Machine-learned estimates follow: all values approximate what the named method would give, and none is a calculation or measurement. Some random noise has been added.

The surrogate HSE06 functional places the pairwise binding energy for the Zn interstitial and an extra Al atom between lattice sites on neighbouring sites in CeO2 (remark: all defects neutral) at 0.7 eV.
Applied to interstitial Pt and the Zn-on-Sc substitution in adjacent positions in the bixbyite Sc2O3 lattice (remark: all defects neutral), surrogate HSE06 gives the binding energy as about 5.3 eV.
What does surrogate HSE06 give for the neutral binding energy (referenced to the two isolated neutral defects, positive if pairing is favoured) of Na occupying one Si site and the Zn interstitial on neighbouring sites in SiGe, ordered as zinc blende (the real alloy is random)? 3.9 eV.
For reference, the surrogate HSE06 defect binding energy (pair and separate parts all uncharged, positive means bound) for an extra N atom between lattice sites paired with the Pt_Si substitutional defect at nearest-neighbour distance in Si is about 1.1 eV.
With surrogate HSE06, the complex binding energy (sum of the two neutral formation energies minus that of the neutral pair) for monolayer MoS2 containing one Nb atom adsorbed on the sheet and an added Li atom on top of the layer as nearest neighbours is 2.0 eV.
The surrogate r2SCAN prediction for the interface segregation energy (lowest-energy interface site minus semiconductor bulk site) of the amorphous Zr0.9Al0.1O1.95/Si(001) interface with the C-on-Si substitution (remark: an idealized interface; a learned potential made the glass) is about -1.34 eV.
Surrogate r2SCAN puts the dopant segregation energy (best interface site relative to the semiconductor interior, negative if the interface is preferred) for one Ni atom in an interstitial position at the interface between Cr and SiGe(001) (remark: an idealized interface) at about -1.9 eV.
If surrogate r2SCAN is used for Ru(0001)/tugarinovite-type MoO2(010) with a sheet density of 1.1e15 Cl atoms per cm² between film and substrate (remark: not checked against measurements), the resulting relaxed separation energy per unit area is 0.32 J/m2.
Estimated dopant segregation energy for interstitial Ni where RhGe meets Ge(001) (remark: an idealized interface) (surrogate r2SCAN): -2.0 eV.
Note on the P-on-Si substitution at an interface site in the Pb/Si(111) stack (remark: an idealized interface): interface segregation energy with surrogate r2SCAN is -1.2 eV.
